Learned estimates of DFT results for real and hypothetical materials (not calculations).

ML-r²SCAN with HSE06 band edges run on Ba3SiO5 [I4/mcm, no. 140], H interstitial (H_i), in the growth regime where the defect forms most readily (remark: further charges may be stable) finished: formation energy at the VBM for charge state -1 = 5.10 eV
ML-r²SCAN with HSE06 band edges run on Mg2(BO3)F [Pnma, no. 62], substitutional Be on the B site (BeB), in the growth regime where the defect forms most readily (remark: further charges may be stable) finished: formation energy at the VBM for charge state -1 = 3.96 eV
ML-r²SCAN+rVV10 with HSE06 band edges run on KDySe2 [R-3m, no. 166], substitutional Mg on the Dy site (MgDy), in the growth regime where the defect forms most readily (remark: further charges may be stable) finished: formation energy at the VBM for charge state -1 = 1.38 eV
ML-r²SCAN+rVV10 with HSE06 band edges run on BiSiTe3 [R-3, no. 148], substitutional N on the Te site (NTe), in the growth regime where the defect forms most readily (remark: further charges may be stable) finished: formation energy at the VBM for charge state -1 = 3.74 eV
ML-r²SCAN+rVV10 with HSE06 band edges run on MgGeTe2 [R-3m, no. 166], substitutional As on the Ge site (AsGe), in the growth regime where the defect forms most readily (remark: further charges may be stable) finished: formation energy at the VBM for charge state -1 = 1.22 eV
ML-r²SCAN with HSE06 band edges run on Ba3CaNb2O9 [P1], Tm on Ba's site, in the growth that favours it most (remark: further charges may be stable) finished: formation energy at the VBM for charge state -1 = 6.35 eV
ML-r²SCAN with HSE06 band edges run on Ca2SiO4 [Pnma], Sb on Si's site, in the growth that favours it most (remark: further charges may be stable) finished: formation energy at the VBM for charge state -1 = 5.16 eV
ML-r²SCAN+rVV10 with HSE06 band edges run on ordered Ga0.5Al0.5As [R3m, no. 160], substitutional Ta on the Ga site (TaGa), in the growth regime where the defect forms most readily (remark: further charges may be stable) finished: formation energy at the VBM for charge state -1 = 4.56 eV